formula  space group  case  functional  remark  result
Ag2GeS3  C2/m, #12  (001) slab  ML-DFT (r2SCAN)  -  γ_surf 0.2 J/m²
magnesium difluoride (MgF2)  Fm-3m, #225  F self-interstitial  ML-r2SCAN with HSE06 band edges  further charges may be stable  donor level (+/0) above E_v 0.9 eV
Y2Fe14Co3  R-3m, #166  neutral Co-site vacancy, Co-rich  ML-DFT (r2SCAN)  -  energy of formation 2.1 eV
amorphous Sn0.76Zr0.2Zn0.04Ox  -  -  ML-r2SCAN with HSE06's shift  a learned potential made the glass; this method failed a lab check  predicted Tauc gap 2.9 eV
BaMoO4(101) [I41/a]/ZnSe(110) [F-43m] interface  -  -  ML-r2SCAN+rVV10 with HSE06 band edges  -  valence band step from ZnSe to BaMoO4 -2.3 eV
β-AlInxGa1−xO3 (x = 0.25)–β-Al0.5In0.25Ga1.25O3 heterointerface on β-In0.5Ga1.5O3(010)  -  -  an ML model of a dielectric-dependent hybrid with spin–orbit coupling  this method failed a lab check  valence band step from β-Al0.5In0.25Ga1.25O3 to β-AlIn0.25Ga0.75O3 -0.2 eV
MgZn2N2  P63/mmc  neutral N vacancy, N-rich  ML-DFT (r2SCAN)  -  energy of formation 1.2 eV
ordered CaIn4.5Ga0.5  P4/mmm, #123  -  ML-DFT (r2SCAN)  -  G-modulus 12 GPa
MgCl2·H2O  Pnma, #62  -  ML-r2SCAN and r2SCAN+rVV10  -  static relative permittivity 5.6
WNi4/Ge(001) stack  -  -  ML-DFT (r2SCAN)  -  interfacial energy per unit area (γ_int) 0.5 J/m²
amorphous Ti0.48Te0.29Se0.23  -  -  ML-r2SCAN+rVV10  a learned potential made the glass  material density 5.1 g/cm³
ordered Cd0.125Zn0.875P2  Pc, #7  -  ML-r2SCAN+rVV10  -  directionally averaged lattice thermal conductivity κ_l at 300 K for a monoisotopic composition (Peierls–Boltzmann equation, r2SCAN) 8 W m⁻¹ K⁻¹
LaGaSn2  P4/mmm, #123  -  ML-DFT (r2SCAN)  -  unscreened plasma frequency 6.3 eV
InS(101) [Pnnm]/LuTaO4(010) [P2/c] interface  -  -  ML-r2SCAN+rVV10 with HSE06 band edges  -  valence band step from LuTaO4 to InS 3.4 eV
Mg5SiAs2  R-3m, #166  -  ML-HSE06, on the structure from r2SCAN  -  ε_∞ (HSE06) 10
CaSnO3–La0.5Y0.5Al0.25Sc0.75O3 heterointerface on Sr0.5Pb0.5HfO3(001)  -  -  an ML model of a dielectric-dependent hybrid with spin–orbit coupling  this method failed a lab check  valence band step from La0.5Y0.5Al0.25Sc0.75O3 to CaSnO3 -0.7 eV
amorphous Sb0.52Y0.37Si0.11  -  -  ML-r2SCAN with HSE06's shift  a learned potential made the glass; this method failed a lab check  predicted Tauc gap 1.5 eV
ZnNi2Co5  I4/mmm  -  ML-DFT (r2SCAN)  -  unscreened plasma frequency 6.1 eV
CuAu(101)/Al-terminated Nb2AlC(0001)  -  -  ML-r2SCAN+rVV10  this method failed a lab check  work of separation (WoS) 3.3 J/m²
silver indium disulfide (AgInS2)  I-42d, #122  S-on-In antisite  ML-hybrid DFT (HSE06)  further charges may be stable  acceptor level (0/-) above E_v 0.9 eV
K6WN4  P42/nmc, #137  neutral K-site vacancy, K-rich  ML-DFT (r2SCAN)  -  energy of formation 1.1 eV
SrZn(SeO4)2  R-3, #148  at 300 kelvin  ML-r2SCAN+U  -  lattice thermal conductivity without isotope scattering 1.4 W m⁻¹ K⁻¹
copper zirconate (CuZrO3)  Pnma, #62  (100) slab  ML-DFT (r2SCAN)  -  ionization energy 5.9 eV
Bi24O37  P1, #1  -  ML-DFT (r2SCAN)  -  enthalpy of formation -1.2 eV per atom
Cs3BeCl5  I4/mcm, #140  -  ML-r2SCAN+rVV10  -  electron band mass 0.4 m_e
Zr2MnPd  P4/mmm, #123  -  ML-DFT (r2SCAN)  -  bulk resistivity at room temperature 28 micro-ohm cm
CaSn2Mg5  I4/mmm  -  ML-DFT (r2SCAN)  -  unscreened plasma frequency 4.2 eV
NbRu(111) [P4/mmm] on top of Bi2Ru2O7(111) [Fd-3m]  -  -  ML-r2SCAN+rVV10  this method failed a lab check  work of interfacial separation 4.1 J/m²
CaBe3Hg2Te3S3  P3m1, #156  In substituting for Be, growth conditions giving the lowest defect formation energy  ML-r2SCAN+rVV10 with HSE06 band edges  further charges may be stable  formation energy ΔE_f with the Fermi level at the center of the bandgap 0.6 eV
Zr4NiC2Bi  P-6m2  -  ML-DFT (r2SCAN)  -  enthalpy of formation -0.7 eV per atom
MoS2(0001) [P63/mmc]/BaI2(100) [Pnma] interface, fit 2  -  -  ML-r2SCAN+rVV10 with HSE06 band edges  -  valence band step from BaI2 to MoS2 1.1 eV
GeTe(111) [Fm-3m] on top of SnSe2(0001) [P-3m1]  -  -  ML-r2SCAN+rVV10  this method failed a lab check  work of interfacial separation 0.4 J/m²